Rough figures, taken from calculations and perturbed at random

wurtzite BeO, chlorine–vacancy pair moving on the oxygen sublattice, triply positive | approximate r²SCAN (remark: The guest and the vacancy have formal charges of one sign, so they may repel, and be kept together only by the definition) | migration barrier (within the (0 0 1) plane) 2.36 eV
zincblende ZnS, Ag$_{i}$ migration, singly positive | approximate HSE | migration barrier (in all three dimensions) 0.07 eV
HfSiO4 (I41/amd), Pd migration by the interstitial mechanism, zircon-type, charge 0 | approximate r²SCAN | migration barrier (along [0 0 1]) 0.18 eV
Ge, As$_{i}$ migration, net charge 0, unpaired electrons: 1 | approximate r²SCAN | migration barrier (in all three dimensions) 0.4 eV
polar orthorhombic HfO$_2$, tin–vacancy pair moving on the hafnium sublattice, net charge -4 | approximate HSE (remark: The r2SCAN search in the smaller supercell gave a path whose top lies 0.5 eV above this path's highest saddle in that same cell; The r2SCAN search in 96 sites also met a path whose top is at only about 2.2 eV) | migration barrier (along [0 0 1]) 2.98 eV
ZrO2 (P42/nmc), Na migration by the interstitial mechanism, tetragonal, charge +1 | approximate r²SCAN (remark: With this defect the whole of the smaller supercell can distort from the tetragonal structure, and fall in r2SCAN by 0.2 eV; The lowest form's or the saddle's largest moves, in the smaller cell and then in HSE06, add up to over 0.8 Å, so HSE06's value is less sure) | migration barrier (in all three dimensions) 2.96 eV
α-quartz GeO$_2$, carbon–vacancy pair moving on the oxygen sublattice, net charge 0, unpaired electrons: 2 | approximate r²SCAN | migration barrier (in all three dimensions) 2.71 eV
La2O3 (P-3m1), vanadium migration by the interstitial mechanism, hexagonal, charge +2, unpaired electrons: 3 | approximate r²SCAN (remark: The lowest form's or the saddle's largest moves, in the smaller cell and then in HSE06, add up to over 0.8 Å, so HSE06's value is less sure) | migration barrier (within the (0 0 1) plane) 1.56 eV
GaN, As$_{i}$ migration, triply positive | approximate r²SCAN | migration barrier (within the (0 0 1) plane) 1.15 eV
tetragonal SnO, Zn$_{i}$ migration, doubly positive | approximate r²SCAN | migration barrier (within the (0 0 1) plane) 0.92 eV
Si, W$_{i}$ migration, singly positive, unpaired electrons: 1 | approximate r²SCAN (remark: If the spin changes on the way, to 3 unpaired electrons, the barrier in r2SCAN could be as low as 2.05 eV; If the spin changes on the way, to 3 unpaired electrons, the barrier in HSE06 could be as low as 1.92 eV) | migration barrier (in all three dimensions) 2.43 eV
MoS2 (P63/mmc), Hf migration by the interstitial mechanism, bulk 2H, charge 0 | approximate HSE (remark: In r2SCAN a form with the displaced host atom further from the guest, or the host further rearranged, lies up to 0.3 eV below the lowest compact form; If the spin changes on the way, to 2 unpaired electrons, the barrier in r2SCAN could be as low as 1.14 eV) | migration barrier (within the (0 0 1) plane) 1.88 eV